Machine-learning estimates, not calculations

When P6_3mc CdSe(11-20)/Ibam Ba2ZnSb2(010) is calculated with estimated r2SCAN+rVV10, the work of separation per unit area is 0.8 J/m².